Surrogate-model predictions

With ML-predicted r²SCAN+rVV10, we obtain for a L10 MnPt(101)/L12 VIr3(111) junction a work of separation of 4.87 J/m².
With ML-predicted r²SCAN+rVV10, we obtain for a fcc Au(111)/cubic HfRu(110) junction a work of separation of 3.48 J/m².